Compound & Symmetry & System & Method & Remark & Result \\
\hline
CsRbNa4V2O8 & P21 & - & ML-DFT (r2SCAN) & - & average lattice thermal conductivity κ$_{L}$ at 300 K without isotope scattering (Boltzmann transport equation, r2SCAN) 0.82 W/(m·K) \\
orthorhombic V$_{3}$Mn$_{4}$Al & Pmmm, no. 47 & - & ML-DFT (r2SCAN) & - & formation energy per atom -0.27 eV per atom \\
triclinic Tb$_{14}$Zr$_{7}$BeCd$_{3}$Se$_{39}$ & P$\bar{1}$, no. 2 & - & ML-r2SCAN+rVV10 & - & m$_{e}$* 1.11 m0 \\
orthorhombic Cs$_{5}$Na$_{18}$As$_{2}$Pb$_{3}$Br$_{26}$ & Cmce, no. 64 & - & ML-r2SCAN+rVV10 & - & formation energy per atom -1.62 eV per atom \\
trigonal MgGeBi$_{2}$ & P3m1, no. 156 & - & ML-r2SCAN+rVV10 & - & bulk modulus K 41.3 GPa \\
rhombohedral Ca$_{2}$CuZn & R3m, no. 160 & (11$\bar{2}$0) surface & ML-r2SCAN+rVV10 & - & surface energy γ 0.75 J m-2 \\
Ba$_{3}$V$_{2}$O$_{8}$(0001) [R$\bar{3}$m]/Al$_{2}$O$_{3}$(01$\bar{1}$2) [R$\bar{3}$c] interface & - & - & ML-r2SCAN+rVV10 & this method failed a lab check & work of separation (WoS) 0.99 J m-2 \\
monoclinic Au$_{2}$(O$_{2}$)F$_{6}$ & C2, no. 5 & (101) surface, from the bulk band edges & ML-r2SCAN+rVV10 & - & ionization potential 8.40 eV \\